Surrogate-model predictions

{"compound": "Ni (111) deposited on OsB₂ (210)", "method": "ML-r2SCAN+rVV10", "remark": "this method has passed no lab check, and failed one on pairs that react", "W_sep [J m-2]": 3.77}
{"compound": "YCu₅ (0001) grown on ZrSiSe (001)", "method": "ML-r2SCAN+rVV10", "W_sep [J m-2]": 1.52}
{"compound": "ZnGeN₂ (010) grown on cubic CdSe (110)", "method": "ML-r2SCAN+rVV10", "W_sep [J m-2]": 0.69}
{"compound": "Sb (0001) deposited on zinc blende-type SiC (110)", "method": "ML-r2SCAN+rVV10", "remark": "this method failed its lab check", "W_sep [J m-2]": 1.18}